# Learned estimates of DFT results for real and hypothetical materials

Task: estimate the ML-r2SCAN meta-GGA result for Al32Cr6Fe2Co2W3 (R-3m).
Answer: G 90 GPa

Q: What does ML-r2SCAN+rVV10 give for the monoclinic Li2TeO3 (001) surface (C2/c, monoclinic) (from the bulk band edges)?
A: The ionization potential is 5.71 eV.

Task: estimate the ML model of a dielectric-dependent hybrid + SOC result for the SrZrxGe1−xO3 (x = 0.25)/PbTiO3 heterojunction on SrTiO3(001) (remark: this method failed a lab check).
Answer: conduction band offset of PbTiO3 with respect to SrZr0.25Ge0.75O3 -1.14 eV

Q: What does ML-r2SCAN meta-GGA give for the monoclinic La4Ni2Ag5 (110) surface (P2/m, monoclinic)?
A: The vacuum work function is 3.14 eV.

Task: estimate the ML-r2SCAN with HSE06 band edges result for a film of RhGe on c-BN(001) (remark: this method failed a lab check).
Answer: φ_Bn 3.47 eV

Q: What does ML-r2SCAN with HSE06's shift give for a-Ba0.56Zr0.44O1.44 (remark: a learned potential made the glass; this method failed a lab check)?
A: The estimated Tauc gap is 4.96 eV.

Q: What does ML-r2SCAN+rVV10 give for 1L SnS contacted by HfSiS?
A: The unrelaxed separation energy per unit area is 0.35 J/m^2.

Task: estimate the ML-r2SCAN+rVV10 with HSE06 band edges result for 1L ZrNCl contacted by ZrSiTe (remark: this method failed a lab check).
Answer: φ_Bn 0.34 eV